Estimates, from a fitted model

# ML-estimated room-temperature thermal conductivity [W/(m K)]; ML-estimated volume modulus [GPa]; ML-estimated formation energy [eV/atom]
Co₀.₉₆Rh₀.₀₄P: 16.2 185 -0.56
GePtSe4: 4.60 38.7 -0.37
BeSb: 14.8 71 -0.03
SrNd₄Fe₆Ge₂O₁₈: 2.26 153 -2.5
BaK₂S₂: 2.44 27.4 -1.8
Sm2Zr1.7Ti0.3O7: 1.57 170 -3.8
As₈Ca₃S₁₅: 1.33 28.7 -0.67
Nd2O4Sr (Pnma): 1.97 106 -3.5
Cs₆O₁₁PbW₃: 0.77 27.4 -2.1
GaAs0.52Sb0.48: 13.0 65 -0.30
Rb₃Si₂Pb₆Br₂₃: 0.291 14.2 -1.2
GaGeS₃: 2.54 39.8 -0.68
Cu₃CsS₃.₃O₀.₇: 0.70 44.2 -0.58
BaFe₂S₆Si: 1.21 44.3 -1.1
CrSnTe₃: 1.20 33.2 -0.31
K₂AgBr₃ (Pnma): 0.59 18.5 -1.5
FeIn: 9.9 84 0.02
SbTe: 1.05 38.0 -0.12
NaGdS₂O₈ (C2/c): 2.80 66 -2.3
Mg(LaTe₂)₂ (I-4): 0.98 43.8 -1.6
ScClO: 8.3 42.5 -3.3
Al₃MgAgS₆: 1.37 56 -1.3
Ba₀.₂Sr₀.₈SnO₃: 3.20 167 -2.6
K₉Sb₂Se₃I₆Br₂₁: 0.373 13.5 -1.0
InCo₂Cu: 41.8 146 0.02
In3AsSe3: 1.50 31.5 -0.57
Cd₀.₃Sr₀.₇F₂: 2.17 74 -3.7
CuMn0.23Sn1.77S4 (Fd-3m): 1.42 71 -0.54
Nd₀.₃Al₀.₇Si₂HO₆: 2.77 81 -3.0
Pr₅Pb₃O₁₂: 2.01 121 -2.7
LuIn₃Si₃B₄O₁₈: 3.23 143 -2.8
HfBr₄: 0.90 11.7 -1.6